Machine-learning estimates, not calculations

When Be-vacancy-assisted migration of Be-site Ga in wurtzite beryllium monoxide (charge state -1) is calculated with ML-estimated DFT (r2SCAN), the migration barrier is 1.99 eV.
When Au-vacancy-assisted migration of Au-site Pd in fcc gold is calculated with ML-predicted DFT (r2SCAN), the migration barrier is 0.93 eV.
We ran surrogate DFT (r2SCAN) on N migration by the interstitial mechanism in HfO2 (space group Pca21) (polar orthorhombic, charge -3) and found that its migration barrier is 1.33 eV.
We ran estimated DFT (r2SCAN) on As migration by the interstitial mechanism in ZrO2 (space group P21/c) (monoclinic, charge +3) and found that its migration barrier is 3.06 eV.
We ran estimated DFT (r2SCAN) on Mo-vacancy-assisted migration of Mo-site Be in bcc molybdenum and found that its migration barrier is 1.31 eV.
When interstitial Pd (Pd(i)) diffusion in zinc-blende ZnS (charge state +1) is calculated with ML-estimated DFT (r2SCAN), the migration barrier is 0.36 eV.
We ran ML-estimated hybrid DFT (HSE06) on Ti-vacancy-assisted migration of Ti-site Zn in anatase titanium(IV) oxide (charge state -6) and found that its migration barrier is 2.06 eV.
When P migration by the vacancy mechanism in Ge (space group Fd-3m) (diamond-cubic, on Ge's site, paired with a vacancy of Ge, charge -2) is calculated with ML-estimated hybrid DFT (HSE06), the migration barrier is 1.26 eV.
When Se migration by the vacancy mechanism in HfSiO4 (space group I41/amd) (zircon-type, on O's site, paired with a vacancy of O, charge 0) is calculated with estimated DFT (r2SCAN), the migration barrier is 4.25 eV.
When interstitial Sn (Sn(i)) diffusion in bixbyite scandium sesquioxide (charge state +4) is calculated with surrogate hybrid DFT (HSE06), the migration barrier is 2.21 eV.
We ran surrogate hybrid DFT (HSE06) on interstitial Mg (Mg(i)) diffusion in zinc-blende gallium monoarsenide (charge state 0) and found that its migration barrier is 1.1 eV.
When interstitial Sc (Sc(i)) diffusion in rock-salt magnesium monoxide (charge state +3) is calculated with ML-predicted DFT (r2SCAN), the migration barrier is 2.26 eV.
When interstitial Pd (Pd(i)) diffusion in zinc-blende boron monoarsenide (charge state +1) is calculated with ML-predicted hybrid DFT (HSE06), the migration barrier is 1.06 eV.
We ran ML-predicted DFT (r2SCAN) on S migration by the interstitial mechanism in CaF2 (space group Fm-3m) (fluorite-type, charge -2) and found that its migration barrier is 1.08 eV.
When interstitial C (C(i)) diffusion in ordered zinc-blende SiGe (charge state +2) is calculated with estimated DFT (r2SCAN), the migration barrier is 0.81 eV.
When interstitial Co (Co(i)) diffusion in rutile tin(IV) oxide (charge state +1) is calculated with ML-estimated DFT (r2SCAN), the migration barrier is 0.5 eV.
We ran ML-estimated hybrid DFT (HSE06) on interstitial Pd (Pd(i)) diffusion in rhombohedral yttrium oxide fluoride (charge state +1) and found that its migration barrier is 1.07 eV.
We ran ML-estimated DFT (r2SCAN) on Te-vacancy-assisted migration of Te-site N in zinc-blende cadmium(II) telluride (charge state -1) and found that its migration barrier is 1.87 eV.
When C migration by the vacancy mechanism in Al2O3 (space group R-3c) (corundum, on Al's site, paired with a vacancy of Al, charge -2) is calculated with ML-predicted DFT (r2SCAN), the migration barrier is 2.54 eV.
When Co migration by the interstitial mechanism in AlAs (space group F-43m) (zinc-blende, charge +2) is calculated with ML-estimated DFT (r2SCAN), the migration barrier is 0.65 eV.
When interstitial Co (Co(i)) diffusion in α-quartz germanium(IV) oxide (charge state 0) is calculated with surrogate hybrid DFT (HSE06), the migration barrier is 0.46 eV.
When Ga-vacancy-assisted migration of Ga-site Be in zinc-blende gallium monophosphide (charge state -4) is calculated with estimated DFT (r2SCAN), the migration barrier is 2.05 eV.
When O-vacancy-assisted migration of O-site Cl in zircon-type ZrSiO4 (charge state +3) is calculated with estimated hybrid DFT (HSE06), the migration barrier is 2.75 eV.
When Si-vacancy-assisted migration of Si-site La in diamond-cubic elemental silicon (charge state 0) is calculated with ML-hybrid DFT (HSE06), the migration barrier is 2.77 eV.
We ran surrogate DFT (r2SCAN) on interstitial Zr (Zr(i)) diffusion in cuprite red copper oxide (charge state +4) and found that its migration barrier is 0.99 eV.
We ran ML-predicted DFT (r2SCAN) on Sc migration by the interstitial mechanism in SrTiO3 (space group I4/mcm) (tetragonal, charge +3) and found that its migration barrier is 1.54 eV.
We ran ML-hybrid DFT (HSE06) on interstitial W (W(i)) diffusion in orthorhombic disilicon dinitride oxide (charge state 0) and found that its migration barrier is 1.11 eV.
We ran ML-hybrid DFT (HSE06) on interstitial Fe (Fe(i)) diffusion in β-gallium sesquioxide (charge state +4) and found that its migration barrier is 0.88 eV.
When Zn-vacancy-assisted migration of Zn-site Fe in wurtzite zinc monoxide (charge state -2) is calculated with ML-predicted hybrid DFT (HSE06), the migration barrier is 1.07 eV.
We ran ML-predicted hybrid DFT (HSE06) on interstitial Nb (Nb(i)) diffusion in tetragonal tin(II) oxide (charge state +5) and found that its migration barrier is 1.34 eV.
We ran surrogate DFT (r2SCAN) on S migration by the interstitial mechanism in InP (space group F-43m) (zinc-blende, charge -2) and found that its migration barrier is 1.12 eV.
When Pd migration by the interstitial mechanism in In2O3 (space group Ia-3) (bixbyite, charge +4) is calculated with ML-predicted DFT (r2SCAN), the migration barrier is 1.69 eV.